Estimates, from a fitted model

For each compound: ML-estimated direct band gap [eV]; ML-estimated total thermal conductivity [W/(m K)]; ML-estimated band gap [eV]
Na2.9K0.1Bi | 0.36, 1.2, 0.18
Ga4C3 | 2.30, 10, 1.57
Pb0.56Sr0.44Ti0.995Mn0.005O3 | 3.53, 2.6, 3.30
Cd3Sr6Ge3SeS14 | 3.26, 0.8, 2.94
HfPF [R-3m, rhombohedral] | 1.69, 4.7, 1.33
Al2Tl2SeO3 | 2.71, 1.5, 2.68
Sn2Ag2Hg3Se8 | 0.86, 0.47, 0.90
Al3IrSb3 | 0.91, 3.2, 0.77